At the ML-r2SCAN+U level, rhombohedral cesium lead trifluoride (101̄4) (from the bulk band edges) shows an ionization potential of 5.45 eV. At the ML-HSE06 hybrid DFT level, the (011) face of K₂MnO(P₂O₇) (P2₁2₁2₁) (from the bulk band edges) shows an ionization potential of 7.28 eV.